# Neural-network predictions for materials that may not exist (not calculations)

Calculations on LaRuIrGe2 (P4/nmm) with ML-r²SCAN yield an elastic constant (C33) of 207 GPa.